# Machine-learning estimates (not simulated directly)

orthorhombic Hg<sub>3</sub>SnTl<sub>12</sub>Br<sub>22</sub> in Cmmm, no. 65 by ML-r2SCAN+rVV10 => conduction-band effective mass 0.78 m_0
monoclinic V<sub>2</sub>GaGe<sub>2</sub>PbCl<sub>12</sub> in C2/m, no. 12 by ML-r2SCAN+U+rVV10 => conduction-band effective mass 1.29 m_0
C10H8O2 in P-1 by ML-r2SCAN+rVV10 => conduction-band effective mass 4.0 m_0
monoclinic TiLaKS<sub>4</sub> in P2<sub>1</sub>/m, no. 11 by ML-r2SCAN+rVV10 => conduction-band effective mass 2.13 m_0
KBiBe2Cl8 in Cc by ML-r2SCAN+rVV10 => conduction-band effective mass 4.1 m_0
Cs6In2GeSe14 in C2221 by ML-r2SCAN+rVV10 => conduction-band effective mass 1.15 m_0
Mg3HfO2(BO3)2 in P21/c by ML-r2SCAN+rVV10 => conduction-band effective mass 1.48 m_0
monoclinic FeAgSrF<sub>7</sub> in Cc, no. 9 by ML-r2SCAN+U => conduction-band effective mass 13.7 m_0
rhombohedral Nb<sub>4</sub>SnBa<sub>6</sub>O<sub>18</sub> in R-3m, no. 166 by ML-r2SCAN+rVV10 => conduction-band effective mass 2.63 m_0
tetragonal BeZnSi<sub>2</sub>N<sub>4</sub> in I-4, no. 82 by ML-r2SCAN meta-GGA => conduction-band effective mass 0.43 m_0
PbYInBr6 in P-31c by ML-r2SCAN+rVV10 => conduction-band effective mass 1.49 m_0
monoclinic Ti<sub>5</sub>Tl<sub>2</sub>O<sub>11</sub> in C2/m, no. 12 by ML-r2SCAN+U => conduction-band effective mass 3.3 m_0